Estimated by a model fitted to DFT

Sb₂Te₃ (0001) with a MnIr (112) overlayer
functional: estimated r2SCAN+rVV10
remark: this method failed a lab check: work of separation
work of separation: 1.75 J m-2

WC (101̄0) with a PdTe₂ (0001) overlayer
functional: estimated r2SCAN+rVV10
work of separation: 1.29 J m-2